Estimated by a model fitted to DFT

| Crystal | Space group | System | Method | Remark | Result |
|---|---|---|---|---|---|
| theta-Al2O3 | C2/m | 1NN complex of a vacancy on the Al sublattice with W at a site normally held by Al | estimated HSE06 | shallow levels aren't counted | transition level below conduction band (+1/0) 5.1 eV |
| hexagonal La2O3 | P-3m1 | Lu on La's site next to interstitial Co | estimated HSE06 | shallow levels aren't counted | +1/0 transition level relative to the CBM (downward) 1.21 eV |